Pd(111)/monolayer Sb₂Te₃ | ML-r²SCAN+rVV10 with HSE06 band edges (remark: this method failed a lab check) | Schottky barrier to the conduction band 0.02 eV
CuLa₃SiSe₇ (P6₃, No. 173), europium replacing lanthanum | ML-r²SCAN+rVV10 with HSE06 band edges (remark: further charges may be stable) | (0/1−) level relative to the valence band maximum 0.91 eV
CaO₂(001) (I4/mmm)/KI(100) (Fm-3m) heterojunction | ML-r²SCAN+rVV10 with HSE06 band edges | band offset VBM(CaO₂) − VBM(KI) -0.39 eV
lithium platinum chloride (Li₂PtCl₄) (P4/mmm, No. 123), lithium vacancy migration, ion charge: 1, path: the easiest | ML-r²SCAN+rVV10 on a learned potential's paths | E_mig 0.46 eV
R-3m BaTiF6(11-20) on P-1 CaGe2O5(100) | ML-r²SCAN+rVV10 (remark: this method failed a lab check) | work of separation (WoS) 0.69 J m⁻²
Li2PtAl2 (R-3m) | ML-r2SCAN | shear modulus 57 GPa
Ni₃Si(110) (Pm-3m) on top of InGaP₂(112) (P-4m2) [zincblende (110)] | ML-r²SCAN+rVV10 (remark: this method failed a lab check) | work of separation (WoS) 3.17 J m⁻²
BaFe5As3 (Cmcm) | ML-PBEsol | bulk resistivity at room temperature 115 μΩ-cm